Crystal & Method & Remark & Volumetric mass density [g/cm^3] \\
\hline
a-W$_{70}$B$_{18}$Ta$_{12}$ & ML-r2SCAN & a learned potential made the glass & 16.65 \\
melt-quenched amorphous Nb$_{0.61}$Y$_{0.22}$Al$_{0.17}$O$_{1.03}$N$_{0.72}$ & ML-r2SCAN+rVV10 & a learned potential made the glass & 5.06 \\
amorphous Al66Si15Hf14La5 oxide & ML-r2SCAN+rVV10 & a learned potential made the glass & 4.30 \\
melt-quenched amorphous Se$_{89}$Ge$_{7}$Si$_{4}$ & ML-r2SCAN+rVV10 & a learned potential made the glass & 4.09 \\